| Formula | Space group | Case | Functional | Remark | Result |
|---|---|---|---|---|---|
| KTlMg2F6 | P4/mmm | - | ML-PBEsol+U | without LO-TO splitting | top zone-centre optical mode 472 cm^-1 |
| (111)-oriented VSi2 surface | C2/m | - | ML-DFT-r2SCAN | - | electron work function 4.47 eV |
| Cr(100)/SnO2(100) junction | - | - | ML-r²SCAN+rVV10 | this method failed a lab check | work of separation (WoS) 3.29 J m-2 |
| SiS | P2_1/c | - | ML-r²SCAN+rVV10 | - | shear modulus G 19.2 GPa |
| amorphous Ge24Si12Te21Se43 (at.%) | - | - | ML-DFT-HSE06 | a learned potential made the glass | predicted band gap (tail states excluded) 1.85 eV |
| Mo5Si3 | I4/mcm | vacancy-mediated Mo self-diffusion, path: the easiest | ML-r²SCAN on a learned potential's paths | - | barrier height for migration 1.98 eV |
| ScTa3N6 | Cm | - | an ML model of an optimally tuned hybrid with spin-orbit coupling | - | predicted band gap 1.80 eV |
| ZnInSbTe3Se | P1 | - | ML-r²SCAN+rVV10 | - | shear modulus G 14.2 GPa |
| Ga8Nb7VO32 | Cm | - | ML-r²SCANh | - | predicted band gap 4.03 eV |
| amorphous S69Al16Mg15 oxide | - | - | an ML model of a learned potential | - | density (d) 2.81 g cm⁻³ |
| Ba2Sc2Ge2Pd5Rh | R-3m | - | ML-DFT-r2SCAN | - | shear modulus G 24.4 GPa |
| HfNb4N6 | C2/m | - | ML-DFT-PBEsol | - | shear modulus G 169 GPa |